1. HgZnF₄ (Cmmm): ML-HSE06 high-frequency dielectric constant 2.59
2. ScYAl₂O₆ (P1̄): ML-r2SCAN0 high-frequency dielectric constant 3.29
3. TiZr₇Na₃₂Se₄S₂₈ (P2₁/m): ML-r2SCAN high-frequency dielectric constant 4.15
4. B₂Pt₂O₇ (Fd3̄m): ML-r2SCAN high-frequency dielectric constant 6.54
5. La₁₂OCl₃₄ (Pm): ML-r2SCAN high-frequency dielectric constant 3.57
6. CrPO4 (Pnma): ML-HSE06 high-frequency dielectric constant 3.43
7. KNb3O8 (P-1): ML-HSE06 high-frequency dielectric constant 4.04
8. PbLu2Se4 (Pnma): ML-r2SCAN high-frequency dielectric constant 8.2